Neither calculated nor measured, every value below is a machine-learned model's estimate of what the named method would find. Some random noise has been added.

ML-estimated r2SCAN puts the segregation energy (minimum dopant energy over interface sites minus its energy within the semiconductor) for interstitial Mo at the interface of Ti on Si (110) (remark: an idealized interface) at -3.5 eV.
With exchange and correlation described by ML-estimated r²SCAN+rVV10, the work of separation (relaxed separated slabs minus the joined interface, per unit area, with the impurity on its preferred side) for an overlayer of Ag (111) on Hf-terminated aluminium diboride-type HfB₂ (0001) with F at a dose of 3.4e14 cm^-2 at the buried interface (remark: this method has passed no lab check, and failed one on pairs that react) is about 2.2 J m⁻².
The short answer is that the ML-estimated HSE06 binding energy (positive if they attract) (between neutral defects) for a complex of a nitrogen atom occupying a carbon lattice site and a scandium atom occupying a silicon lattice site in 3C-SiC is 3.1 eV.
System: the nickel–manganese complex (Ni_Zn–Mnᵢ) in zinc telluride ZnTe; functional: ML-estimated HSE06; E_bind (neutral pair from neutral constituents, positive if bound): 1.5 eV.
In ML-estimated HSE06, the pairing energy (neutral pair from neutral constituents, energy cost of separating the pair) associated with a defect pair of the fluorine interstitial and the platinum interstitial in diamond-cubic Ge is about 1.5 eV.
Q: What is the ML-estimated r2SCAN interfacial segregation energy (energy at the preferred interface site, taking the semiconductor interior as zero) for Sn on a host lattice site at an interface site in the TiAl (L10)/SiGe (110) stack (remark: an idealized interface)? A: -0.26 eV.
With the ML-estimated HSE06 functional, the interstitial-to-cluster binding energy for the S_i defect bound to a complex of one vacancy and two As on adjoining lattice sites in germanium (remark: all defects neutral) works out to about 2.3 eV.
At the ML-estimated HSE06 level, the binding energy (positive if they attract) (between neutral defects) for an Al–Ti defect pair (AlSi–TiSi) in diamond cubic silicon (Fd-3m) is -0.1 eV.
ML-estimated r²SCAN+rVV10 separation energy per unit area (after relaxation, impurity kept on the side that minimizes the energy) for the Ga (010)/SiC (11-20) (4H type) stack with F at 7.5 atoms per nm² between the layers (remark: this method failed its lab check): about 2.1 J m⁻².
For the work of separation (relaxed, with the impurity staying on whichever surface gives the lower energy) of the Ta (110)-on-TiSi₂ (010) (C54 type) interface carrying H impurities at 5.9e14 cm⁻² (remark: this method has passed no lab check, and failed one on pairs that react), ML-estimated r²SCAN+rVV10 yields 3.8 J m⁻².
Estimated pair binding energy (neutral pair from neutral constituents, > 0 is attractive) for Be_Ga–Zr_i in zincblende gallium(III) arsenide (F-43m) (ML-estimated HSE06): about 1.9 eV.
ML-estimated r²SCAN+rVV10 relaxed interfacial work of separation for In (101) deposited over 11.2 atoms of Al per square nanometre on ζ-Fe2N-type Mo₂C (111) (remark: this method has passed no lab check, and failed one on pairs that react): about 1.69 J m⁻².
Entry for the As2V cluster in Ge with a single Co interstitial attached: ML-estimated HSE06 sequential binding energy (energy with which the preformed neutral cluster holds one further neutral interstitial) = about 3.33 eV.
As for an oxygen vacancy complexed with an interstitial copper atom (V<sub>O</sub>–Cu<sub>i</sub>) in zircon (ZrSiO<sub>4</sub>), the binding energy E<sub>b</sub> for neutral defects (energy cost of separating the pair) with ML-estimated HSE06 comes out at about 3.0 eV.
Question: For diamond-cubic Ge (Fd-3m) containing an interstitial Zn atom attached to a vacancy whose nearest neighbours include one N, what is the trapping energy (energy released when the neutral cluster binds one more neutral interstitial) in ML-estimated HSE06? Answer: about 4.34 eV.
The ML-estimated r²SCAN+rVV10 prediction for the film-substrate work of separation (including relaxation, with the impurity remaining on the surface where it is more stable) of In (101) on Al-terminated γ-LiAlO2-type LiAlO₂ (101) with 7.2 Cl atoms per square nanometre where the two meet (remark: this method failed a lab check: a work of adhesion's change between two substrates) is 1.2 J m⁻².
